1. Mo<sub>2</sub>O<sub>11</sub>P<sub>2</sub> in Pnma, No. 62: ML-DFT (r2SCAN) vibrational free energy at 1000 K -157 meV per atom
2. Si<sub>0.875</sub>Sn<sub>0.125</sub>/Si<sub>0.9375</sub>Sn<sub>0.0625</sub> heterojunction, coherently strained to (001)-oriented InP: ML-HSE06+SOC estimated E<sub>g</sub>(Si<sub>0.9375</sub>Sn<sub>0.0625</sub>) 0.418 eV
3. Ra3Te2Br in P4/nmm: ML-r2SCAN+rVV10 cohesive energy including spin-orbit coupling 3.75 eV/atom
4. AsSF3 in Cm: ML-r2SCAN+rVV10 shifted to the HSE06 gap refractive index at a wavelength of 589 nm 1.75
5. intermetallic Sc<sub>9</sub>Co<sub>7</sub>Al<sub>14</sub> in Fm-3m, No. 225: ML-DFT (r2SCAN) longitudinal wave speed c<sub>L</sub> 7.12 km s⁻¹
6. BaIn<sub>2</sub>SiGa in I-4m2, No. 119: ML-r2SCAN+rVV10 cohesion energy 3.40 eV/atom
7. BaBiAsO6 in P312: ML-r2SCAN shifted to the HSE06 gap birefringence at a wavelength of 589 nm 0.097
8. B2HK5N4 in P4/ncc: ML-r2SCAN+rVV10 estimated slope of the minimum direct gap vs. ln(V/V<sub>0</sub>) -4.07 eV